These calculated values have been blurred a little, so none is exact

{"formula": "m-HfO2", "case": "F substituting for O adjacent to the S_O substitutional defect", "xc": "approximate HSE06", "remark": "F_O–S_O(+7) is lower with its parts further apart; F_O–S_O(+7) may not be converged; F_O–S_O(+5) may not be converged; a level of F_O–S_O may be missing", "+7/+5 level relative to the VBM [eV]": 0.73}